Neural-network predictions for materials that may not exist

KBeAs (space group C2/m, #12), As_i
functional: ML-DD-RSH-CAM
remark: further charges may be stable
(1−/0) acceptor level above the valence band: 1.1 eV

Ag2BeGeS4 (space group I-4, #82), Ge_S
functional: ML-r²SCAN with HSE06 band edges
remark: further charges may be stable
(1−/0) acceptor level above the valence band: 1.7 eV

indium phosphide (InP) (space group F-43m, #216), Mg_In
functional: ML-DD-RSH-CAM
remark: further charges may be stable
(1−/0) acceptor level above the valence band: 0.0 eV

PbTi3O7 (space group P2_1/m, #11), vanadium replacing Ti
functional: ML-r²SCAN with HSE06 band edges
remark: further charges may be stable
(1−/0) acceptor level above the valence band: 2.3 eV